## TlHg3Cl7 (C2/m)
ML-r2SCAN+rVV10 results
mean electron mass: 0.7 electron masses

## Zr2Si (001) on a PaN (111) substrate
ML-r2SCAN+rVV10 results
remark: this method failed a lab check
work of separation: 3.8 J/m²

## a-Mg-Se-Te-S (33 at.% Se, 11 at.% Te and 8 at.% S, balance Mg)
ML-r²SCAN results
remark: a learned potential made the glass
static dielectric constant: 12

## amorphous silicon aluminum scandium oxide (Al/(Si+Al+Sc) = 0.35, Sc/(Si+Al+Sc) = 0.22)
ML-HSE06 results
remark: a learned potential made the glass
estimated gap with tail states: 5.6 eV